A fitted model's guesses for possibly hypothetical materials (not calculations):

tetragonal Ba2ScSn6Pd3Au3 in I-4m2
functional: ML-r2SCAN
CIELAB lightness: 77

tetragonal ZrNbRu2 in P4/mmm
functional: ML-r2SCAN
CIELAB lightness: 79

hexagonal La2Al7In2Si2Ir2 in P-6
functional: ML-r2SCAN
CIELAB lightness: 79

Ti6V4Cu3SiIr in P4mm
functional: ML-r2SCAN
CIELAB lightness: 80

monoclinic Th2Dy2Si2C in C2/m
functional: ML-r2SCAN
CIELAB lightness: 74

tetragonal TiSrIrGe in I-4m2
functional: ML-r2SCAN
CIELAB lightness: 73

tetragonal NbNi2 in I4/mmm
functional: ML-r2SCAN
CIELAB lightness: 79

NiCoTe6 in R-3
functional: ML-r2SCAN
CIELAB lightness: 85

Al3B28 in P1
functional: ML-r2SCAN
CIELAB lightness: 57

triclinic Cu12Zn3Ga in P-1
functional: ML-r2SCAN
CIELAB lightness: 89

monoclinic La16SnGe6Se5S4 in P2/m
functional: ML-r2SCAN+rVV10
CIELAB lightness: 62

BaLaBi in R3c
functional: ML-r2SCAN+rVV10
CIELAB lightness: 67

trigonal Ni2Ta9Se6 in P-31m
functional: ML-r2SCAN
CIELAB lightness: 72

Sc5Al5V4Rh6 in P4/mmm
functional: ML-r2SCAN
CIELAB lightness: 78

orthorhombic Zn4TiO5 in Fmm2
functional: ML-r2SCAN+U
CIELAB lightness: 43

tetragonal CaRhGaAl2 in I4mm
functional: ML-r2SCAN
CIELAB lightness: 83